Surrogate-model predictions

TiO2 [I41/amd], vacancy-mediated Se diffusion, anatase, on O's site, paired with a vacancy of O, charge 0 | ML-r2SCAN | migration barrier 2.76 eV